Neural-network predictions.

Task: estimate the ML-r2SCAN+rVV10 with HSE06 band edges result for P63mc PbI2(0001) [4H polytype] on Fd-3m MgAl2O4(110).
Answer: valence band offset ΔEv (positive if lower in MgAl2O4) 1.24 eV

Task: estimate the ML-r2SCAN+rVV10 result for monoclinic Fr3RbNp2Bi2S8 (space group P2/m, #10).
Answer: Tr(κL)/3 of the isotopically pure material at 300 K (BTE, r2SCAN functional) 1.16 W/m·K